Properties predicted by machine learning (not simulated directly)

## Cs6RbLiMn3HgSe8 (P-1)
ML-r²SCAN+rVV10 results
predicted band gap with spin-orbit coupling: 1.58 eV

## Ba16Mo3ZrTi12O48 (I4mm)
ML-HSE06 results
predicted band gap with spin-orbit coupling: 1.25 eV

## TlCa3O(OH)4F3 (P21)
ML-HSE06+D3 results
predicted band gap with spin-orbit coupling: 4.00 eV

## Ba4YSbSe4 (I4/m)
ML-HSE06 results
predicted band gap with spin-orbit coupling: 1.16 eV

## Au2In3Al (P-4m2)
ML-r2SCAN results
predicted band gap with spin-orbit coupling: 0.00 eV

## SrNdAuSe3 (Pnma)
ML-r²SCAN+rVV10 results
remark: 4f levels left out
predicted band gap with spin-orbit coupling: 1.25 eV

## Sr2AuBi5 (I4mm)
ML-r²SCAN+rVV10 results
predicted band gap with spin-orbit coupling: 0.00 eV

## AcTiAsO6 (C2/m)
ML-r²SCAN+U results
predicted band gap with spin-orbit coupling: 3.06 eV

## HfMg2Sc6Ti2 (I4/mmm)
ML-r2SCAN results
predicted band gap with spin-orbit coupling: 0.00 eV

## SrBiSe2H (P4/nmm)
ML-r²SCAN+rVV10 results
predicted band gap with spin-orbit coupling: 0.34 eV

## KRb3Ti2O6 (C2/m)
ML-HSE06 results
predicted band gap with spin-orbit coupling: 5.35 eV

## Hf2Ti2Co3Si8Tc3 (P1)
ML-r2SCAN results
predicted band gap with spin-orbit coupling: 0.00 eV